Estimates for ideal, clean interfaces

{"compound": "D03 LaMg3(111) grown on cubic LaTe(100)", "method": "ML-estimated r2SCAN+rVV10", "work of separation [J m-2]": 1.08}
{"compound": "interface between Cu(111) and Mo2C(101)", "method": "ML-estimated r2SCAN+rVV10", "remark": "this method has passed no lab check, and failed one on pairs that react", "work of separation [J m-2]": 3.25}
{"compound": "interface between Ir(001) and N-terminated Ti3AlN(111)", "method": "ML-estimated r2SCAN+rVV10", "remark": "this method has passed no lab check, and failed one on pairs that react", "work of separation [J m-2]": 5.06}
{"compound": "cubic Li2AgSb(100) grown on cubic LiI(100)", "method": "ML-estimated r2SCAN+rVV10", "work of separation [J m-2]": 0.34}
{"compound": "I4/mmm Ba4Sb2O(001) on R-3m SnSb2Te4(0001)", "method": "ML-estimated r2SCAN+rVV10", "work of separation [J m-2]": 0.51}
{"compound": "cubic Nb3Sn(111) grown on trigonal Ho2O2Se(0001)", "method": "ML-estimated r2SCAN+rVV10", "remark": "this method failed a lab check: work of separation", "work of separation [J m-2]": 2.06}
{"compound": "cubic SrTiO3(110) grown on rhombohedral NaYS2(10-14)", "method": "ML-estimated r2SCAN+rVV10", "work of separation [J m-2]": 0.9}
{"compound": "tetragonal MgF2(101) grown on enargite Cu3AsS4(010)", "method": "ML-estimated r2SCAN+rVV10", "work of separation [J m-2]": 0.26}